crystal, space group, case, method, remark, result
Zn2AlO2N, Cmc21, Cr on Al's site, "an ML model of the study of a defect (r2SCAN, against HSE06's band edges)", further charges may be stable, "defect's formation energy in mid-gap, under the growth that favours it 0.6 eV"
BaAl4O7, Pmn21, "K_Ba center, defect formation energy minimized over growth conditions", ML-r2SCAN with HSE06 band edges, further charges may be stable, formation energy with Fermi level in mid gap 0.2 eV
trirutile-type magnesium tantalate, -, "B_O center, defect formation energy minimized over growth conditions", ML-r2SCAN with HSE06 band edges, further charges may be stable, formation energy with Fermi level in mid gap 1.6 eV
C7H7NO2S, P21/c, "V_S center, defect formation energy minimized over growth conditions", ML-r2SCAN with HSE06 band edges, further charges may be stable, formation energy with Fermi level in mid gap 0.5 eV
LaTa3O9, C2/m, "W on Ta's site, in the growth that favours it most", ML-r2SCAN with HSE06 band edges, further charges may be stable, formation energy with Fermi level in mid gap -0.8 eV
magnesium metasilicate (MgSiO3), P21/c, Hg_i center, "an ML model of the study of a defect (r2SCAN, against HSE06's band edges, with one trapped carrier's self-interaction removed)", further charges may be stable, "defect's formation energy in mid-gap, under the growth that favours it 4.4 eV"
BiSiTe3, R-3, "C_Te center, defect formation energy minimized over growth conditions", ML-r2SCAN+rVV10 with HSE06 band edges, further charges may be stable, formation energy with Fermi level in mid gap 3.8 eV
lithium metaborate (LiBO2), I-42d, "Si_B center, defect formation energy minimized over growth conditions", ML-r2SCAN with HSE06 band edges, further charges may be stable, formation energy with Fermi level in mid gap 1.2 eV
Bi6ZnO7(PO4)2, C2, "W on Zn's site, in the growth that favours it most", ML-r2SCAN with HSE06 band edges, further charges may be stable, formation energy with Fermi level in mid gap 0.0 eV
Cs2KInBi2, Ibam, Sn_In center, "an ML model of the study of a defect (r2SCAN, against HSE06's band edges)", further charges may be stable, "defect's formation energy in mid-gap, under the growth that favours it 0.0 eV"
LiCuCO3, P21/c, "Zr on Cu's site, in the growth that favours it most", ML-r2SCAN with HSE06 band edges, further charges may be stable, formation energy with Fermi level in mid gap 6.2 eV
Cu2ScGaO4, P-3m1, "Cl_O center, defect formation energy minimized over growth conditions", ML-r2SCAN with HSE06 band edges, further charges may be stable, formation energy with Fermi level in mid gap 2.8 eV
Na2MgPuS4, P2/m, H_i center, "an ML model of the study of a defect (r2SCAN+rVV10, against HSE06's band edges)", further charges may be stable, "defect's formation energy in mid-gap, under the growth that favours it 1.0 eV"
InGa7O12, P-1, "Sn on In's site, in the growth that favours it most", ML-r2SCAN with HSE06 band edges, further charges may be stable, formation energy with Fermi level in mid gap -1.2 eV
Cs2LiAlAs2, Ibam, "V_Al center, defect formation energy minimized over growth conditions", ML-r2SCAN+rVV10 with HSE06 band edges, further charges may be stable, formation energy with Fermi level in mid gap 1.5 eV
Na2HfSi2O7, P-1, "Al_Hf center, defect formation energy minimized over growth conditions", ML-r2SCAN with HSE06 band edges, further charges may be stable, formation energy with Fermi level in mid gap 0.7 eV